Estimated by a model fitted to DFT

ML-estimated HSE06 run on monoclinic ZrO2 (P21/c), first-neighbour pair formed by a single Nb atom replacing Zr and the Cu_i defect finished: binding energy (attraction positive) for Nb_Zr(+1) + Cu_i(+1) → Nb_Zr–Cu_i(+2) = 0.05 eV
ML-predicted HSE06 run on HfZrO4 (Pc), nearest-neighbour pair of Sb at a site normally held by Zr and the H_i defect, an ordered alloy finished: binding energy (positive if they attract) (between neutral defects) = 2.18 eV
surrogate HSE06 run on 4H-SiC (P63mc), P on Si's site next to interstitial K finished: binding energy for P_Si(+1) + K_i(+1) → P_Si–K_i(+2) = -0.48 eV
ML-estimated HSE06 run on HfSiO4 (I41/amd), interstitial nitrogen diffusion, zircon-type, charge -1 finished: energy barrier for diffusion (excluding formation) = 1.37 eV
estimated r2SCAN run on La2O3, interstitial Co atom [+2], hexagonal finished: migration enthalpy = 0.93 eV
estimated HSE06 run on WSe2, interstitial Sb atoms with charge +1, bulk 2H finished: migration energy = 1.13 eV
ML-predicted HSE06 run on β-Ga2O3, La on Ga's site next to P on Ga's site (remark: shallow levels aren't counted) finished: transition level above valence band (+2/0) = 3.63 eV
ML-estimated HSE06 run on litharge-type SnO, one B atom in place of a host Sn atom paired with F occupying one O site at nearest-neighbour distance (remark: shallow levels aren't counted) finished: ε(+2/0) referenced to the valence band edge = 0.22 eV
surrogate r2SCAN run on WC-type TaN, H_N bound to a nearest-neighbour N vacancy finished: kinetic barrier to long-range diffusion = 3.09 eV
ML-estimated HSE06 run on SiGe, ordered as zinc blende (the real alloy is random), Co_i-F_i complex finished: charge-neutral pair binding energy = 1.65 eV
ML-estimated HSE06 run on wurtzite BeO, complex of arsenic substituting for oxygen and magnesium at a beryllium site (remark: shallow levels aren't counted) finished: thermodynamic +3/+2 level above the valence band = 1 eV
ML-predicted HSE06 run on bixbyite In2O3, one As atom in place of a host O atom next to a vacancy on the In sublattice (remark: shallow levels aren't counted) finished: transition level above valence band (+2/+1) = 2.2 eV